crystal  method  remark  result
glassy (Al2O3)0.316(TeO2)0.605(ZrO2)0.079  ML-r2SCAN+rVV10  a learned potential made the glass  ΔE_f -2.17 eV atom⁻¹
amorphous Pt69B31 oxide  ML-r²SCAN  a learned potential made the glass  static dielectric constant 10.6